Machine-learning estimates, not calculations

Substitutional Ta on the Si sublattice diffusing with a Si vacancy, q = -2 in SiC (4H) was studied in estimated r2SCAN, where its migration barrier equals 3.3 eV.
C_O bound to a nearest-neighbour O vacancy [0] in GeO2 (rutile) was studied in estimated r2SCAN, where its energy barrier for diffusion (excluding formation) equals 2.87 eV.